The (100) face of PuPd2 [Fd-3m] was studied in ML-DFT-r2SCAN, where its E_surf equals 1.39 J/m^2.
The (10-17) face of MnZr(LuO3)2 [R-3] was studied in ML-r2SCAN+U, where its E_surf equals 1.16 J/m^2.